Rough figures, taken from calculations and perturbed at random.

The table lists the approximate r2SCAN+rVV10 with HSE06 band edges conduction-band edge of GaSe above that of Bi2O2Se for a GaSe(0001) (P63/mmc)/tetragonal Bi2O2Se(101) stack as 0.82 eV.
Within the approximate r2SCAN+rVV10 with HSE06 band edges approximation, the conduction-band edge of SnO above that of BiInO3 for a tetragonal SnO(001)/orthorhombic BiInO3(110) stack takes the value -2.31 eV.
The approximate r2SCAN+rVV10 with HSE06 band edges result for the conduction-band edge of Lu2O3 above that of AlInN2 of Ia-3 Lu2O3(100) on Pmc21 AlInN2(010) [wurtzite (10-10)] is 2.04 eV.
For a tetragonal CuGaTe2(110)/orthorhombic Si2CN4(100) stack, the conduction-band edge of CuGaTe2 above that of Si2CN4 expected from approximate r2SCAN+rVV10 with HSE06 band edges is about -2.31 eV.
